These calculated values have been blurred a little, so none is exact

- orthorhombic HfO$_2$ [Pca2$_1$, no. 29], Ta–Mg complex ($\mathrm{Ta_{Hf}}$–$\mathrm{Mg_{Hf}}$): approximate HSE (remark: some electrons of Mg_Hf–Ta_Hf(-7) may be the host's own; Mg_Hf–Ta_Hf(-7) may not be converged; some electrons of Ta_Hf(-5) may be the host's own; Ta_Hf(-5) may not be converged) complex binding energy (energy cost of separating the pair) for Fermi level at the conduction band minimum -1.23 eV